Neural-network predictions for possibly hypothetical materials (not calculations).

## ZnPt$_{8}$ (space group Immm, #71)
ML-r²SCAN results
longitudinal sound velocity: 4.2 km s⁻¹

## AcTbGe$_{2}$O$_{7}$ (space group C2, #5)
ML-r²SCAN results
longitudinal sound velocity: 5.2 km s⁻¹

## Zr$_{3}$Be$_{2}$Al$_{3}$ (space group Cmcm, #63)
ML-r²SCAN results
longitudinal sound velocity: 7.1 km s⁻¹

## BaSrAuGe$_{3}$ (space group Fmmm, #69)
ML-r²SCAN results
longitudinal sound velocity: 4.0 km s⁻¹

## PdCuAs4 (space group C2/m)
ML-r²SCAN results
longitudinal sound velocity: 4.5 km s⁻¹

## BaPtAuZn2 (space group I4mm)
ML-r²SCAN results
longitudinal sound velocity: 3.1 km s⁻¹

## Lu2GeO5 (space group P-1)
ML-r²SCAN+U results
longitudinal sound velocity: 5.1 km s⁻¹

## Ag$_{2}$CuAsS$_{4}$ (space group P$\bar{6}$m2, #187)
ML-r²SCAN+rVV10 results
longitudinal sound velocity: 4.2 km s⁻¹